# Output of a DFT surrogate for real and hypothetical materials

At the ML-DFT-r2SCAN level, amorphous Sr36Al36Si28 oxide (remark: a learned potential made the glass) shows a formation energy of -3.17 eV per atom.